Estimates for ideal, clean interfaces

Within estimated r2SCAN+rVV10, cubic Cs2TeBr6(100) on orthorhombic PdS2(001) is found to have an interfacial work of separation of 0.2 J m⁻².

Within estimated r2SCAN+rVV10, CuAu(101) on a La2O3(0001) (A-type sesquioxide type) substrate (remark: this method failed a lab check: a work of adhesion's change between two substrates) is found to have an interfacial work of separation of 0.8 J m⁻².

Within estimated r2SCAN+rVV10, hexagonal BaAg5(10-10) on rhombohedral RbLuS2(10-14) (remark: this method failed a lab check: work of separation) is found to have an interfacial work of separation of 0.6 J m⁻².

Within estimated r2SCAN+rVV10, Sr(001) on a Ta2C(0001) (anti-CdI2 type) substrate (remark: this method has passed no lab check, and failed one on pairs that react) is found to have an interfacial work of separation of 1.9 J m⁻².

Within estimated r2SCAN+rVV10, SiO2(100) (P4_12_12) on tetragonal InGaP2(100) [zincblende (110)] is found to have an interfacial work of separation of 1.8 J m⁻².

cubic BaSe(100) on cubic CsPbF3(110) was studied in estimated r2SCAN+rVV10, where its interfacial work of separation equals 0.4 J m⁻².

hexagonal SrAgP(10-10) on zircon-type NbBO4(110) was studied in estimated r2SCAN+rVV10, where its interfacial work of separation equals 0.5 J m⁻².

Within estimated r2SCAN+rVV10, fcc Pd(100) on cubic LaN(100) (remark: this method failed a lab check: work of separation) is found to have an interfacial work of separation of 2.4 J m⁻².

Within estimated r2SCAN+rVV10, AuCu3-type TmIn3(111) on hexagonal NbB2(10-11) is found to have an interfacial work of separation of 2.1 J m⁻².

Within estimated r2SCAN+rVV10, NiAl(110) on an InTaO4(010) (wolframite type) substrate (remark: this method failed a lab check: a work of adhesion's change between two substrates) is found to have an interfacial work of separation of 1.9 J m⁻².

P63/mmc PtSn(10-11) on P63/mmc Al5C3N(0001) was studied in estimated r2SCAN+rVV10 (remark: this method failed a lab check: work of separation), where its interfacial work of separation equals 1.7 J m⁻².

Within estimated r2SCAN+rVV10, orthorhombic CuTe(001) on fcc Ni(100) is found to have an interfacial work of separation of 1.7 J m⁻².

Within estimated r2SCAN+rVV10, hexagonal AuSn(10-11) on tetragonal AlInP2(100) [zincblende (110)] (remark: this method failed a lab check: work of separation) is found to have an interfacial work of separation of 1 J m⁻².

B2 TbMg(110) on bcc Cs(110) was studied in estimated r2SCAN+rVV10, where its interfacial work of separation equals 0.4 J m⁻².

I4/mcm Ta5Si3(110) on Pnma YAlO3(100) was studied in estimated r2SCAN+rVV10 (remark: this method failed a lab check: work of separation), where its interfacial work of separation equals 2.1 J m⁻².

Within estimated r2SCAN+rVV10, tetragonal AlInAs2(112) [zincblende (110)] on tetragonal AgGaS2(101) is found to have an interfacial work of separation of 0.9 J m⁻².

Within estimated r2SCAN+rVV10, hexagonal CrSb(0001) on pyrochlore Bi2Ru2O7(111) is found to have an interfacial work of separation of 2.9 J m⁻².

cubic Ca(110) on rhombohedral Ni3C(01-12) was studied in estimated r2SCAN+rVV10, where its interfacial work of separation equals 2.9 J m⁻².

Within estimated r2SCAN+rVV10, hexagonal Ti5Si3(10-11) on orthorhombic Mo2C(101) is found to have an interfacial work of separation of 4.6 J m⁻².

rock-salt NdSb(100) on tetragonal TiAl(110) was studied in estimated r2SCAN+rVV10, where its interfacial work of separation equals 1.6 J m⁻².

Fm-3m Cu(100) on Pnma PdSi(011) was studied in estimated r2SCAN+rVV10, where its interfacial work of separation equals 2.8 J m⁻².

Fm-3m ScS(100) on F-43m CdTe(110) was studied in estimated r2SCAN+rVV10 (remark: this method failed a lab check: work of separation), where its interfacial work of separation equals 0.4 J m⁻².

Within estimated r2SCAN+rVV10, Pnnm NiSb2(010) on Fm-3m Th(111) is found to have an interfacial work of separation of 2.3 J m⁻².

fcc Cu(111) on cubic Laves phase PrPt2(100) was studied in estimated r2SCAN+rVV10, where its interfacial work of separation equals 2.9 J m⁻².

Within estimated r2SCAN+rVV10, V(110) on a Na2O(110) (antifluorite type) substrate (remark: this method failed a lab check: a work of adhesion's change between two substrates) is found to have an interfacial work of separation of 1.8 J m⁻².

Within estimated r2SCAN+rVV10, cubic PbS(110) on rhombohedral KTbS2(10-14) is found to have an interfacial work of separation of 0.5 J m⁻².

Within estimated r2SCAN+rVV10, tetragonal MoO2(001) on cubic RhSi(110) is found to have an interfacial work of separation of 2 J m⁻².

Within estimated r2SCAN+rVV10, P-43m Cu3TaTe4(110) on F-43m ZnSe(110) is found to have an interfacial work of separation of 0.6 J m⁻².

Within estimated r2SCAN+rVV10, orthorhombic Mo2C(101) on cubic LaPb3(111) is found to have an interfacial work of separation of 2.6 J m⁻².

cubic ZrMo2(110) on tetragonal CuAlS2(110) was studied in estimated r2SCAN+rVV10 (remark: this method failed a lab check: work of separation), where its interfacial work of separation equals 2.7 J m⁻².

Within estimated r2SCAN+rVV10, hexagonal MgB2(10-11) on cubic Li3Sb(100) (remark: this method failed a lab check: work of separation) is found to have an interfacial work of separation of 1.2 J m⁻².

Within estimated r2SCAN+rVV10, Cmcm Al2TiO5(010) on R3m CsGeI3(11-20) is found to have an interfacial work of separation of 0.5 J m⁻².